ML estimates for known or invented materials

Calculations on a (100)-oriented surface of Nb₄CuP in P4/mcc with ML-BEEF-vdW, on RPBE's structures yield an adsorption energy ΔE_H calculated with the BEEF-vdW functional of -0.8 eV.
Calculations on the (110) surface of Ca2Pd2Al in C2/c with ML-RPBE yield a DFT-RPBE adsorption energy E_ads of O of -1.9 eV.